Estimated by a model fitted to DFT

We ran ML-predicted DFT (r2SCAN) on Ru migration by the interstitial mechanism in MoS2 (P63/mmc) (bulk 2H, charge +2) and found that its migration barrier is 1.32 eV. When the complex formed by Hf-site C and a Li interstitial in monoclinic hafnium(IV) oxide (P21/c) is calculated with ML-estimated hybrid DFT (HSE06), the binding energy (positive if they attract) (between neutral defects) is 2.8 eV. We ran estimated hybrid DFT (HSE06) on Hf on Ga's site next to Ta on Ga's site in beta-Ga2O3 (C2/m) (remark: shallow levels aren't counted) and found that its transition level above valence band (+3/+2) is 2.97 eV. When the complex formed by Hf-site Ba and a Zr vacancy defect in ordered Hf0.5Zr0.5O2 (Pc) (ordered arrangement of the alloy atoms) is calculated with surrogate hybrid DFT (HSE06) (remark: shallow levels aren't counted), the transition level above valence band (-2/-4) is 2.12 eV. We ran surrogate hybrid DFT (HSE06) on the complex formed by P-site F and a Mn interstitial in indium monophosphide and found that its binding energy (positive if they attract) (between neutral defects) is 0.95 eV. We ran surrogate DFT (r2SCAN) on diffusion of the Re_Si-v_Si complex in carborundum (P63mc) (4H, 1- charge state) and found that its migration barrier is 4.03 eV. When the complex formed by N-site As and a F interstitial in gallium mononitride is calculated with ML-predicted hybrid DFT (HSE06), the binding energy (positive if they attract) (Fermi level at the valence band's top) is 1.68 eV.